Surrogate-model predictions

At the ML-r2SCAN+rVV10 level, AuSn4(010) grown on AuZn(100) shows an ideal work of separation (W_sep) of 1.74 J m⁻².

According to ML-r2SCAN+rVV10, Pt2Te3(0001) grown on vanadium(100) has an ideal work of separation (W_sep) of 2.09 J m⁻².